Estimated by a model fitted to DFT

estimated HSE06 gives the Cu_i-Mn_i complex in monoclinic HfO2 (P21/c) a binding energy in the neutral charge state of 1.47 eV.
estimated r2SCAN predicts that C on O moving with a neighbouring V_O, q = -2 in wurtzite ZnO has a diffusion barrier of 2.73 eV.
surrogate HSE06 gives the In_Si-Sc_Si complex in c-Si a pair binding energy at total charge +1 of 1.47 eV.
ML-predicted HSE06 predicts that the Nb-on-B substitution and substitutional Ta on the B site on neighbouring sites in c-BN (remark: shallow levels aren't counted) has an energy of the +4/+3 transition above the valence band top of 1.57 eV.
ML-estimated HSE06 gives Se on Ge's site next to interstitial F in zinc-blende SiGe (F-43m) (an ordered alloy) a defect-pair binding energy for Se_Ge(0) + F_i(-1) → Se_Ge–F_i(-1) of 0.44 eV.
ML-estimated hybrid DFT (HSE06) gives a defect pair of a vanadium-on-Si substitution and a Ti-on-Si substitution in 4H-SiC a binding energy (positive if they attract) (between neutral defects) of 0.21 eV.
ML-r2SCAN predicts that N migration by the vacancy mechanism in ZnS (F-43m) (zinc-blende, on S's site, paired with a vacancy of S, charge -1) has an activation energy for migration of 2.69 eV.
estimated HSE06 gives one N atom in an interstitial position in the first coordination shell of one Ge atom in place of a host Zr atom in m-ZrO2 (remark: shallow levels aren't counted) an energy of the +5/+3 transition above the valence band top of 0.42 eV.
surrogate HSE06 predicts that Al on Sn's site next to As on Sn's site in litharge-type SnO has a binding energy (positive if they attract) (between neutral defects) of 0.55 eV.
estimated HSE06 predicts that Co atom at an interstitial site [+1] in LaAlO3 (rhombohedral) has a migration barrier of 1.9 eV.
ML-HSE06 predicts that interstitial O adjacent to interstitial Cu in alpha-Al2O3 (R-3c) (remark: shallow levels aren't counted) has a ε(+2/+1) − E_V of 2.56 eV.
surrogate HSE06 gives the complex formed by Si on a lattice site and a vanadium interstitial defect in C (Fd-3m, no. 227) an association energy (Si_C× + vanadium_i′ ⇌ (Si_C–vanadium_i)′, positive means attraction) of 1.14 eV.
surrogate HSE06 gives a complex of a W_Mo substitution and a Co_i interstitial in bulk 2H-MoS2 (remark: shallow levels aren't counted) an energy of the +1/0 transition above the valence band top of 1.19 eV.
ML-estimated HSE06 gives Al substituting for Si adjacent to Ag substituting for Si in alpha-quartz SiO2 (P3221) (remark: shallow levels aren't counted) a thermodynamic charge transition level (0/-1) from the valence band of 1.72 eV.
estimated HSE06 gives a B_Ga substitution paired with a Fe atom at an interstitial site in wurtzite GaN (P63mc) (remark: shallow levels aren't counted) a thermodynamic charge transition level (+1/0) from the valence band of 2.72 eV.
ML-HSE06 gives Si_int in charge state +1 in zinc-blende ZnTe an energy barrier for diffusion (excluding formation) of 0.73 eV.
surrogate HSE06 predicts that a Li atom at an interstitial site beside O replacing a Ge atom in rutile GeO2 (P42/mnm) has a binding energy of the complex formed via O_Ge(+1) + Li_i(+1) → O_Ge–Li_i(+2) of 0.53 eV.
ML-HSE06 gives a complex of a carbon atom occupying an aluminum site and scandium at an aluminum site in wurtzite AlN a binding energy of the complex formed via C_Al(-3) + Sc_Al(0) → C_Al–Sc_Al(-3) of 0.81 eV.
surrogate r2SCAN gives Pd migration by the interstitial mechanism in SnO2 (P42/mnm) (rutile, charge +1) a migration barrier of 0.32 eV.
ML-estimated HSE06 predicts that one In atom in place of a host Ti atom next to one K atom in an interstitial position in anatase TiO2 has a binding energy with the Fermi level at the host's own trapped hole's level of -0.05 eV.
ML-predicted HSE06 gives a vacancy left by a missing Si atom in the first coordination shell of the V_O defect in hafnon, HfSiO4 (remark: shallow levels aren't counted) a transition level below conduction band (-2/-3) of 1.75 eV.
ML-r2SCAN predicts that F migration by the interstitial mechanism in Sc2O3 (Ia-3) (bixbyite, charge -1) has an energy barrier for diffusion (excluding formation) of 1.62 eV.
ML-estimated HSE06 gives the 1NN complex of Al substituting for Ge with the F-on-Ge substitution in diamond-cubic Ge a binding energy with pair and constituents neutral of 1.97 eV.
surrogate HSE06 gives a complex of substitutional calcium on the gallium sublattice and substitutional lanthanum on the gallium sublattice in beta-Ga2O3 (C2/m) (remark: shallow levels aren't counted) a transition level above valence band (+1/0) of 0.59 eV.
ML-predicted HSE06 predicts that the Fe_Zr-Fe_i complex in HfZrO4 (Pc) (an ordered alloy) has an energy gain upon Fe_Zr(0) + Fe_i(+4) → Fe_Zr–Fe_i(+4) of 0.68 eV.
ML-estimated HSE06 predicts that Ba on Zn's site next to W on Zn's site in crystalline InGaZnO4, with Ga and Zn ordered in rows (remark: shallow levels aren't counted) has an energy of the +2/+1 transition above the valence band top of 2.67 eV.
ML-HSE06 predicts that the nearest-neighbour pair of the C_O substitutional defect and the Ta_La substitutional defect in A-La2O3 (remark: shallow levels aren't counted) has a transition level above valence band (+2/+1) of 2.98 eV.
ML-estimated HSE06 predicts that a complex of substitutional Si on the Ti site and P substituting for Ti at nearest-neighbour separation in tetragonal SrTiO3 has a reaction energy gain for P_Ti(+1) + Si_Ti(0) → P_Ti–Si_Ti(+1) of 0.06 eV.
ML-predicted HSE06 gives interstitial Hf atoms carrying total charge 0 in InGaAs2 (P-4m2) (ordered zinc-blende) a migration barrier of 1.16 eV.
ML-predicted HSE06 predicts that the nearest-neighbour configuration of the Fe_i defect and Ga at a site normally held by Y in bixbyite Y2O3 (remark: shallow levels aren't counted) has a E(-1/-2) − E_VBM of 5 eV.
ML-HSE06 gives a Na interstitial beside interstitial H in zinc-blende InP (F-43m) a binding energy of the neutral pair of 0.74 eV.
surrogate HSE06 gives the nearest-neighbour configuration of C substituting for N and Sn at a site normally held by Si in β-Si3N4 (remark: shallow levels aren't counted) a +1/0 level, VBM-referenced of 1.29 eV.